Machine-learning estimates, not calculations

At the ML-predicted HSE06 level, Ni on Hf's site next to Ta on Hf's site in polar orthorhombic HfO2 shows a fixed-charge binding energy (q = -3) of 0.38 eV. According to ML-predicted HSE06, a single B atom replacing C and interstitial Na side by side in 4H-SiC has a binding energy (positive if they attract) (between neutral defects) of 3.39 eV.